Estimates for ideal, clean interfaces

Zr(10-11) on a SrAgP(10-10) substrate / ML-estimated r2SCAN+rVV10 (remark: this method failed a lab check: work of separation) / interfacial work of separation 2.14 J/m2
Pm-3n Nb3Sn(110) on Im-3m Nb(110) / ML-estimated r2SCAN+rVV10 / interfacial work of separation 4.32 J/m2
SrPd5(0001) on a MoGe2(001) substrate / ML-estimated r2SCAN+rVV10 / interfacial work of separation 3.6 J/m2
YZn(110) on a LaCuOS(102) substrate / ML-estimated r2SCAN+rVV10 (remark: this method failed a lab check: work of separation) / interfacial work of separation 1.57 J/m2
NaErS2(10-14) on a SrBi2Ta2O9(100) substrate / ML-estimated r2SCAN+rVV10 / interfacial work of separation 1.1 J/m2
ScB2(0001) on a Nb(100) substrate / ML-estimated r2SCAN+rVV10 / interfacial work of separation 6.51 J/m2
Ac(110) on a LaYO3(110) substrate / ML-estimated r2SCAN+rVV10 (remark: this method failed a lab check: work of separation) / interfacial work of separation 1.28 J/m2
Ag(001) on PtSi(210) (MnP structure) / ML-estimated r2SCAN+rVV10 (remark: this method has passed no lab check, and failed one on pairs that react) / interfacial work of separation 1.98 J/m2
Pm-3m HoHg(100) on Pbcn W2C(101) / ML-estimated r2SCAN+rVV10 / interfacial work of separation 3.95 J/m2
Ta(110) deposited on lithiophosphate-structured Li3PO4(010) / ML-estimated r2SCAN+rVV10 (remark: this method failed a lab check: a work of adhesion's change between two substrates) / interfacial work of separation 0.77 J/m2
BiFeO3(11-20) on a HfGeTe4(010) substrate / ML-estimated r2SCAN+rVV10 / interfacial work of separation 0.43 J/m2
Tc(10-11) on an YNbO4(010) substrate / ML-estimated r2SCAN+rVV10 (remark: this method failed a lab check: work of separation) / interfacial work of separation 1.38 J/m2
P-6m2 TaN(10-11) on P6/mmm YCo5(10-10) / ML-estimated r2SCAN+rVV10 / interfacial work of separation 4.74 J/m2
NbB(010) on a Cu(100) substrate / ML-estimated r2SCAN+rVV10 / interfacial work of separation 3.72 J/m2
Lu(0001) on a cubic CuI(110) substrate / ML-estimated r2SCAN+rVV10 (remark: this method failed a lab check: work of separation) / interfacial work of separation 1.81 J/m2
LuS(100) on an InN(11-20) substrate / ML-estimated r2SCAN+rVV10 (remark: this method failed a lab check: work of separation) / interfacial work of separation 2.07 J/m2